Surrogate-model predictions for materials that may not exist (not first-principles results)

amorphous Ga21Se79 by ML-HSE06 (remark: a learned potential made the glass) => predicted Eg excluding tail states 1.8 eV
amorphous Si78Sr22 oxide by ML-r2SCAN (remark: a learned potential made the glass) => predicted band gap including tail states 4.3 eV
amorphous As51Si4Se45 by ML-r2SCAN+D3 (remark: a learned potential made the glass) => predicted Eg excluding tail states 1.6 eV
amorphous Al60Mg34Si6 oxide by ML-r2SCAN (remark: a learned potential made the glass) => predicted band gap including tail states 3.9 eV
amorphous lanthanum silicon aluminum oxynitride (Si/(La+Si+Al) = 0.33, Al/(La+Si+Al) = 0.29, N/(N+O) = 0.34) by ML-r2SCAN (remark: a learned potential made the glass) => predicted band gap including tail states 3.0 eV
amorphous Si27As7S27Te39 by ML-r2SCAN+D3 (remark: a learned potential made the glass) => predicted Eg excluding tail states 1.7 eV
a-Te-As (30 at.% As, balance Te) by ML-HSE06 (remark: a learned potential made the glass) => predicted Eg excluding tail states 1.2 eV
amorphous Ge45Ga8S47 by ML-HSE06 (remark: a learned potential made the glass) => predicted Eg excluding tail states 2.0 eV
amorphous Al84Si13Ti3 oxide by ML-r2SCAN (remark: a learned potential made the glass) => predicted band gap including tail states 3.4 eV
a-Te0.54S0.25Sb0.15Ge0.06 by ML-r2SCAN+D3 (remark: a learned potential made the glass) => predicted Eg excluding tail states 1.1 eV
amorphous Ge20Sb11S41Si28 by ML-HSE06 (remark: a learned potential made the glass) => predicted Eg excluding tail states 2.1 eV
amorphous aluminum silicon strontium oxynitride (Si/(Al+Si+Sr) = 0.25, Sr/(Al+Si+Sr) = 0.06, N/(N+O) = 0.32) by ML-HSE06 (remark: a learned potential made the glass) => predicted band gap including tail states 4.1 eV
a-Se0.61Ge0.24Si0.15 by ML-HSE06 (remark: a learned potential made the glass) => predicted Eg excluding tail states 2.4 eV
amorphous Ge23Ga9Se16S34Te18 by ML-HSE06 (remark: a learned potential made the glass) => predicted Eg excluding tail states 1.9 eV
a-Se0.6Ge0.29Ga0.11 by ML-r2SCAN+D3 (remark: a learned potential made the glass) => predicted Eg excluding tail states 1.7 eV
amorphous silicon lanthanum aluminum oxynitride (La/(Si+La+Al) = 0.44, Al/(Si+La+Al) = 0.09, N/(N+O) = 0.39) by ML-HSE06 (remark: a learned potential made the glass) => predicted band gap including tail states 4.0 eV
amorphous silicon lanthanum yttrium oxynitride (La/(Si+La+Y) = 0.42, Y/(Si+La+Y) = 0.05, N/(N+O) = 0.06) by ML-r2SCAN (remark: a learned potential made the glass) => predicted band gap including tail states 4.0 eV
amorphous Ge38Te49S13 by ML-HSE06 (remark: a learned potential made the glass) => predicted Eg excluding tail states 1.4 eV
a-Ge0.44Te0.26S0.26Sb0.04 by ML-HSE06 (remark: a learned potential made the glass) => predicted Eg excluding tail states 1.6 eV
a-S-Sb-Ge (20 at.% Sb and 10 at.% Ge, balance S) by ML-r2SCAN+D3 (remark: a learned potential made the glass) => predicted Eg excluding tail states 1.9 eV
amorphous silicon scandium oxynitride (Sc/(Si+Sc) = 0.35, N/(N+O) = 0.09) by ML-HSE06 (remark: a learned potential made the glass) => predicted band gap including tail states 4.8 eV
a-S0.37Si0.27As0.21Ge0.15 by ML-r2SCAN+D3 (remark: a learned potential made the glass) => predicted Eg excluding tail states 1.8 eV
a-Si0.84Sc0.16O1.92 by ML-r2SCAN (remark: a learned potential made the glass) => predicted band gap including tail states 4.6 eV
amorphous Ge37As9Si8Se28S18 by ML-HSE06 (remark: a learned potential made the glass) => predicted Eg excluding tail states 1.9 eV